Wherever a method is named below, the value is a machine-learned estimate of what it would give, not a calculation or measurement. Some random noise has been added.

We report the estimated HSE06 complex binding energy (sum of the two neutral formation energies minus that of the neutral pair) for a complex of Cr at a site normally held by Mo and Pt substituting for Mo at nearest-neighbour separation in 1L-MoS2 as 0.81 eV.
Note that the estimated HSE06 binding energy (energy cost of separating the pair) for neutral pair from neutral constituents for Ti incorporated on the Sn sublattice neighboring Ru incorporated on the Sn sublattice in cassiterite (tin dioxide) is 0.5 eV.
With the estimated r2SCAN functional, the segregation energy (dopant energy at the best interface site minus that inside the semiconductor) for a single Hf interstitial at the Al0.6Nd0.4O1.5/Si(100) interface (remark: an idealized interface; a learned potential made the glass) works out to about -2.5 eV.
In this work, the segregation energy for one Bi atom in place of a host Si atom in the interfacial region of Sc/SiGe(100) (remark: an idealized interface) at the estimated r2SCAN level is -1.0 eV.
The short answer is that the estimated r2SCAN interfacial work of separation for the In(101)/YAlO3(100) interface after the addition of Zr at an areal density of 11.4 nm^-2 (remark: not checked against measurements) is 2.6 J/m².
What does estimated HSE06 give for the E_bind (positive means attraction) for neutral pair from neutral constituents of the (N(O)–Li(In)) defect complex in monoclinic InGaZnO4 (P2/m, an ordered alloy)? -0.36 eV.
Within estimated r2SCAN, the bulk-to-interface transfer energy (dopant energy at the best interface site minus that in the semiconductor) for a single Na interstitial located at the SiGe(100)/Y2O3 boundary (remark: an idealized interface; a learned potential made the glass) comes to -2.7 eV.
System: a monovacancy with one Mg and three B substituted in its first shell in Si-I (remark: all defects neutral); functional: estimated HSE06; total vacancy-dopant binding energy: 3.4 eV.
Modelling the TiAl(101)/NiSi2(111) interface with C at a dose of 1.1e15 cm^-2 (remark: not checked against measurements) with estimated r2SCAN, one finds that the relaxed work of adhesion is 1.78 J/m².
With exchange and correlation described by estimated r2SCAN, the work of separation (relaxed, with the impurity staying on whichever surface gives the lower energy) for an overlayer of Au(001) on NiSi(011) with 8.1e14 atoms/cm² of Cl at the buried interface (remark: not checked against measurements) is 0.21 J/m².
System: one Ti atom in an interstitial position trapped by the dopant-decorated vacancy N3V in diamond-cubic Ge (Fd-3m, no. 227) (remark: all defects neutral); functional: estimated HSE06; binding energy of the added interstitial: 4.0 eV.
The estimated r²SCAN+rVV10 result for the interfacial work of separation of a layer of Au(001) on a substrate of NiGe(011) with 0.43 ML of N sandwiched between them (remark: this method has passed no lab check, and failed one on pairs that react) is about 1.7 J/m².
